Formula	Symmetry	Case	Method	Remark	Result
InAs₀.₉₃₇₅P₀.₀₆₂₅/GaAs₀.₀₆₂₅Sb₀.₉₃₇₅ heterojunction on a (001) GaP substrate	-	-	ML-HSE06+SOC	this method failed a lab check	electron barrier from the first layer into the second 0.5 eV
As₂La₂S₆ (100)	P2₁/c	from the bulk band edges	ML-HSE	-	ionization potential 5.8 eV
Al₄Co₄La₃ (110)	I4̄3m	-	ML-r²SCAN	-	surface energy 1.3 J/m2
1L-PdS₂/Td-MoTe₂	-	-	ML-r2SCAN+rVV10 with HSE06 band edges	this method failed a lab check	electron barrier 0.8 eV